Machine-learning estimates, not calculations

With ML-predicted HSE06, we obtain for the (Zr_Si + Zn_Si) complex in sinoite (Si₂N₂O) an association energy (positive if bound) for Fermi energy at the conduction band edge of -1.39 eV.
Calculations on the (Si_O + Mo_Ga) complex in β-Ga₂O₃ with ML-predicted HSE06 (remark: shallow levels aren't counted) yield a (0/−1) level's depth below the conduction band minimum of 0.83 eV.
With ML-predicted HSE06, we obtain for As on W's site next to Ta on W's site in 2H-WS2 (P63/mmc) (remark: shallow levels aren't counted) a (−1/−2) level's depth below the conduction band minimum of 0.81 eV.
Calculations on the (Oᵢ + Si_Hf) complex in monoclinic ZrHfO₄ (#7) (ordered alloy structure) with surrogate HSE06 yield an association energy (positive if bound) for neutral defects of 0.92 eV.
With ML-estimated HSE06, we obtain for the (P_Zr + Mn_Zr) complex in monoclinic ZrO₂ an association energy (positive if bound) for Fermi level at the host's own trapped hole's level of 0.1 eV.
Calculations on the (Pd_Si + N_Si) complex in diamond cubic Si (#227) with ML-HSE06 yield an association energy (positive if bound) for Fermi energy at mid-gap of 1.55 eV.
Calculations on the (Ti_Zr + La_Zr) complex in tetragonal ZrSiO₄ (#141) with ML-estimated HSE06 yield an association energy (positive if bound) for (La_Zr–Ti_Zr)⁻¹ formed from La_Zr⁻¹ + Ti_Zr⁰ of 0.21 eV.
Calculations on the (Te_C + B_C) complex in 4H-SiC with surrogate HSE06 (remark: shallow levels aren't counted) yield a (+2/+1) level's depth below the conduction band minimum of 3.1 eV.
Calculations on the (Hᵢ + Nb_Zn) complex in cubic ZnS with ML-HSE06 (remark: shallow levels aren't counted) yield a (0/−1) level relative to the valence band maximum of 3.09 eV.
With estimated HSE06, we obtain for the (Kᵢ + W_Ga) complex in zinc-blende GaP (#216) an association energy (positive if bound) for (W_Ga–Kᵢ)⁺² formed from W_Ga⁺¹ + Kᵢ⁺¹ of -0.15 eV.
With ML-predicted HSE06, we obtain for the (Sn_Mo + Cu_Mo) complex in 2H-MoS₂ an association energy (positive if bound) for Fermi energy at the valence band edge of 0.34 eV.
With ML-predicted HSE06, we obtain for Sb on Si's site next to Zn on Si's site in zinc-blende SiGe (F-43m) (an ordered alloy) (remark: shallow levels aren't counted) a (0/−1) level relative to the valence band maximum of 0.12 eV.